compound	method	remark	result
Se-Sb-S-Ge glass (9 at.% Sb, 9 at.% S and 7 at.% Ge, balance Se)	ML-r2SCAN+D3	a learned potential made the glass	estimated gap without tail states 1.47 eV
silicon lanthanum magnesium yttrium oxide glass (Si<sub>0.6</sub>La<sub>0.2</sub>Mg<sub>0.15</sub>Y<sub>0.05</sub>O<sub>1.725</sub>)	ML-r2SCAN meta-GGA	a learned potential made the glass	estimated gap with tail states 4.49 eV
strontium silicon magnesium oxide glass (Sr<sub>0.55</sub>Si<sub>0.23</sub>Mg<sub>0.22</sub>O<sub>1.23</sub>)	ML-r2SCAN meta-GGA	a learned potential made the glass	estimated gap with tail states 3.66 eV
Te-As-Se glass (21 at.% As and 9 at.% Se, balance Te)	ML-HSE06 hybrid DFT	a learned potential made the glass	estimated gap without tail states 1.28 eV
aluminum magnesium silicon oxide glass (Al<sub>0.81</sub>Mg<sub>0.15</sub>Si<sub>0.04</sub>O<sub>1.445</sub>)	ML-HSE06 hybrid DFT	a learned potential made the glass	estimated gap with tail states 5.08 eV
Se-As-Sb glass (33 at.% As and 8 at.% Sb, balance Se)	ML-r2SCAN+D3	a learned potential made the glass	estimated gap without tail states 1.63 eV
lanthanum silicon yttrium oxide glass (La<sub>0.41</sub>Si<sub>0.3</sub>Y<sub>0.29</sub>O<sub>1.65</sub>)	ML-r2SCAN meta-GGA	a learned potential made the glass	estimated gap with tail states 4.35 eV
amorphous Al46Sr19La18Sb17 oxide	ML-HSE06 hybrid DFT	a learned potential made the glass	estimated gap with tail states 4.75 eV